According to ML-r2SCAN+rVV10, Ni(111) on BeO(10−10) (wurtzite structure) (remark: this method failed a lab check) has a work of separation (WoS) of 0.9 J/m^2.
According to ML-r2SCAN+rVV10, In (101) on a BaWO4 (101) (scheelite structure) substrate (remark: this method failed a lab check) has a work of separation (WoS) of 0.4 J/m^2.